Machine-learning estimates, not calculations

compound; method; work of separation [J/m²]
Co(0001) [P63/mmc]/Ta2Ni(110) [I4/mcm] interface; surrogate r2SCAN+rVV10; 5.15